Surrogate-model predictions

surrogate r2SCAN+rVV10 run on A15 Nb₃Au(100) grown on C15 ZrW₂(100) finished: work of separation = 5.9 J/m^2
surrogate r2SCAN+rVV10 run on fcc Th(111) grown on TiSi₂(021) [Cmcm] finished: work of separation = 2.9 J/m^2
surrogate r2SCAN+rVV10 run on Fm-3m Au(100) on Pnnm CuSe2(101) finished: work of separation = 1.3 J/m^2
surrogate r2SCAN+rVV10 run on cubic V₃Si(100) grown on NaCl-type ThGe(100) finished: work of separation = 2.7 J/m^2
surrogate r2SCAN+rVV10 run on hexagonal Nb₃S₄(112̄0) grown on β-NaN₃(011̄2) (remark: this method failed a lab check: work of separation) finished: work of separation = 0.5 J/m^2
surrogate r2SCAN+rVV10 run on I-4 Ti3Ge(101) on I4/mcm Mo5Ge3(101) finished: work of separation = 4.2 J/m^2
surrogate r2SCAN+rVV10 run on hexagonal TaSi₂(0001) grown on tetragonal LiOH(001) (remark: this method failed a lab check: work of separation) finished: work of separation = 0.6 J/m^2
surrogate r2SCAN+rVV10 run on cubic HfPdSn(110) grown on tetragonal CuGaS₂(110) finished: work of separation = 1.6 J/m^2